| formula | theory | remark | contact angle [degrees] |
|---|---|---|---|
| NiAl(110)–ZrSiO4(100) (zircon type) interface | ML-r2SCAN+rVV10 | this method failed a lab check | 124 |
| Mo(110)–RhSi(001) (FeSi type) interface | ML-r2SCAN+rVV10 | this method failed a lab check | 75 |